Estimates from a network trained on simulations for known or invented materials

| Crystal | Space group | Method | Remark | Result |
|---|---|---|---|---|
| Sc<sub>3</sub>Ga<sub>4</sub>(301) surface | I4/mmm, no. 139 | ML-r²SCAN | - | surface energy 1.2 J/m2 |
| cubic LaSe(100)/palmierite-type Ba<sub>3</sub>V<sub>2</sub>O<sub>8</sub>(01-12) | - | ML-r2SCAN+rVV10 | this method failed a lab check | work of separation 0.7 J/m² |
| Mg<sub>9</sub>Be<sub>6</sub>Te<sub>4</sub>N<sub>7</sub>F | P1, no. 1 | ML-HSE | - | predicted band gap 2.8 eV |
| Al<sub>3</sub>Sc(111) on a B-terminated VB<sub>2</sub>(0001) substrate | - | ML-r2SCAN+rVV10 | this method failed a lab check | work of separation 3.3 J/m² |
| F-43m BeSe(110) on P2/c LuTaO4(11-1) | - | ML-r2SCAN+rVV10 | this method failed a lab check | work of separation 1.1 J/m² |
| pyrochlore Bi<sub>2</sub>Ir<sub>2</sub>O<sub>7</sub>(111) contact to trigonal Er<sub>2</sub>O<sub>2</sub>Se(0001) | - | ML-r2SCAN+rVV10 with HSE06 band edges | this method failed a lab check; 4f levels left out | electron barrier 2.1 eV |
| β-AlGa<sub>0.75</sub>In<sub>0.25</sub>O<sub>3</sub>/β-AlGaO<sub>3</sub> interface grown on β-Ga<sub>2</sub>O<sub>3</sub>(001) | - | an ML model of a dielectric-dependent hybrid with spin–orbit coupling | this method failed a lab check | electron barrier from the first layer into the second 0.4 eV |
| P4/nmm LaOF(001) on P63/mmc WS2(0001) | - | ML-r2SCAN+rVV10 | this method failed a lab check | work of separation 0.4 J/m² |
| MnSbS<sub>2</sub> | P2/c, no. 13 | ML-GGA-PBEsol | - | shear modulus 28 GPa |
| 81.7SiO<sub>2</sub>-5.4Al<sub>2</sub>O<sub>3</sub>-10.8MgO-2.2B<sub>2</sub>O<sub>3</sub> glass (mol%) | - | ML-r²SCAN | a learned potential made the glass | static dielectric constant 4.5 |
| Te in Mo at 850 K | - | ML-r²SCAN | - | free energy of segregation to grain boundaries -1.3 eV |
| DyNiGa<sub>2</sub>(001) surface | Cmcm, no. 63 | ML-r²SCAN | - | surface energy 1.6 J/m2 |